Machine-learning estimates, not calculations

{"formula": "YNi2(100) grown on LaSn3(100)", "xc": "ML-predicted r2SCAN+rVV10", "W_sep [J/m²]": 2.79}
{"formula": "YRh2(111) grown on PbSb2O6(11-20)", "xc": "ML-predicted r2SCAN+rVV10", "remark": "this method failed a lab check: work of separation", "W_sep [J/m²]": 3.79}
{"formula": "B6P(10-11) grown on SnSe(100) (Pnma)", "xc": "ML-predicted r2SCAN+rVV10", "W_sep [J/m²]": 1.26}
{"formula": "LaCuO2(01-12) grown on ilmenite-type CaSnO3(01-12)", "xc": "ML-predicted r2SCAN+rVV10", "W_sep [J/m²]": 1.1}
{"formula": "Pd2Si(10-10) grown on BeF2(10-11)", "xc": "ML-predicted r2SCAN+rVV10", "remark": "this method failed a lab check: work of separation", "W_sep [J/m²]": 0.51}
{"formula": "TaB2(0001) grown on KF(100)", "xc": "ML-predicted r2SCAN+rVV10", "remark": "this method failed a lab check: work of separation", "W_sep [J/m²]": 0.38}
{"formula": "YGe3(021) grown on ZrGeTe4(010)", "xc": "ML-predicted r2SCAN+rVV10", "remark": "this method failed a lab check: work of separation", "W_sep [J/m²]": 0.61}
{"formula": "P6322 Ni3N(10-11) on P63/mmc Re(0001)", "xc": "ML-predicted r2SCAN+rVV10", "W_sep [J/m²]": 4.73}